Machine-learning estimates, not calculations

Compound	Space group	System	Theory	Remark	Result
hafnon, HfSiO4	-	nearest-neighbor pair of W on the Si site and a Ge_Si substitution	surrogate HSE06	-	reaction energy gain for Ge_Si(-2) + W_Si(-2) → Ge_Si–W_Si(-4) -0.66 eV
diamond cubic Si	Fd-3m	interstitial C next to interstitial vanadium (V, which isn't a vacancy)	estimated HSE06	shallow levels aren't counted	(0/-1) acceptor level above the valence band 1.06 eV
rutile TiO2	P42/mnm	one C atom in place of a host O atom paired with interstitial Li at nearest-neighbour distance	surrogate HSE06	-	equilibrium binding energy at the host's own trapped hole's level 0.03 eV
4H-SiC	P63mc	Ta_Si-V_C pair	ML-estimated HSE06	shallow levels aren't counted	+2/+1 charge-state transition energy above the VBM 0.59 eV